Estimates for ideal, clean interfaces

estimated r2SCAN+rVV10 run on inverse perovskite Ti3InN(100)/monoclinic HfTe3(001) finished: interfacial work of separation = 1.85 J/m^2
estimated r2SCAN+rVV10 run on cubic CoSi(100)/cubic PbSe(111) (remark: this method failed a lab check: work of separation) finished: interfacial work of separation = 1.02 J/m^2
estimated r2SCAN+rVV10 run on cubic Ir(110)/cubic BaO(100) (remark: this method failed a lab check: work of separation) finished: interfacial work of separation = 1.86 J/m^2
estimated r2SCAN+rVV10 run on P42/mnm SnO2(110) on I4/mmm Ca4Bi2O(001) finished: interfacial work of separation = 1.27 J/m^2
estimated r2SCAN+rVV10 run on tetragonal Ni3P(110)/tetragonal Y2BiO2(101) finished: interfacial work of separation = 1.36 J/m^2
estimated r2SCAN+rVV10 run on Ta(110) on SiC(10−10) (4H structure) (remark: this method failed its lab check) finished: interfacial work of separation = 3.87 J/m^2
estimated r2SCAN+rVV10 run on cubic FeNi3(110)/tetragonal Nb5Si3(110) finished: interfacial work of separation = 4.34 J/m^2
estimated r2SCAN+rVV10 run on antifluorite Rh2P(111)/orthorhombic NiSi(001) finished: interfacial work of separation = 2.97 J/m^2